Approximate values: calculated results with some random noise added.

Method: approximate HSE06; property: (+/2+) thermodynamic transition level above the valence band edge; structure: a C substitutional on N complexed with a F substitutional on N (C_N–F_N) in wurtzite GaN (P63mc, #186); value: 0.09 eV.
For an In substitutional on Ga complexed with an O substitutional on N (In_Ga–O_N) in alpha-GaN, the lowest calculated energy vs. the NN pair (charge +1, separation 3.73 Å) at the approximate r²SCAN level of theory is about 0.58 eV.
The short answer is that the approximate HSE06 segregation energy from bulk Ge for Cu as an interstitial at the interface of Ge on Si0.25Ge0.75(001) (1.59×10¹⁴ per cm²) (remark: another sort of site lies lower; the alloy is an ordered stand-in) is about -0.14 eV.
When a SnSe/MoSi2N4 van der Waals heterostructure is treated with approximate r2SCAN+rVV10 with HSE06 band edges, the CBO (SnSe relative to MoSi2N4) is about 0.4 eV.
System: a Sr substitutional on Hf complexed with a Sr substitutional on Hf (Sr_Hf–Sr_Hf) in baddeleyite-type HfO2; functional: approximate r²SCAN; metastable (4−/3−) thermodynamic transition level above the valence band edge: about 1.1 eV.
System: migration of the Mo_Pt–Va_Pt pair in Pt (Fm-3m, #225, fcc); functional: approximate r²SCAN; solute-vacancy binding energy (positive = attractive): about 0.0 eV.
Turning to a N substitutional on O complexed with a N substitutional on O (N_O–N_O) in alpha-quartz SiO2 (P3221, #154) (remark: the host may rearrange around N_O–N_O(+3); N_O–N_O(+3) may not be converged; the host may rearrange around N_O–N_O(+2)), the approximate HSE06 (2+/3+) thermodynamic transition level above the valence band edge amounts to 0.5 eV.
The approximate r2SCAN (VASP, relaxed) functional places the electron SBH shift for B for Si in plane 4 (site 1, with 4 Si as neighbours) at a contact of amorphous Ti0.50Si0.50 on Si, sample 6 at 0.76 eV.
At the approximate r²SCAN level, the VBO (In0.5Ga0.5P relative to GaAs) for the interface between In0.5Ga0.5P and the GaAs(001) substrate is -0.21 eV.
Approximate r²SCAN puts the segregation energy from bulk Si0.5Ge0.5 for the H interstitial at the interface between Si0.5Ge0.5 and the Ge(001) substrate (impurity sheet density 0.78×10¹⁴ cm⁻²) (remark: the alloy is an ordered stand-in) at -0.05 eV.
The approximate r2SCAN+rVV10 prediction for the work of separation per unit area of rhombohedral NiS(02-21)/cubic CdTe(110) (remark: this method failed a lab check: work of separation) is about 1.10 J/m2.
With the approximate r2SCAN+rVV10 with HSE06 band edges functional, the CBO (BiTeCl relative to In2Se3-oct) for a BiTeCl/In2Se3-oct van der Waals heterostructure works out to -0.7 eV.
Estimated n-type SBH for Ni(111)/MgTiO3(10−14) (approximate r2SCAN+rVV10 with HSE06 band edges): 1.4 eV.
In the case of a (10-12) grain boundary in Ru with O in hole 2, the segregation energy per point defect from approximate r2SCAN (Ansatz, on a learned potential's structure, mesh ang: 32) is about -1.98 eV.
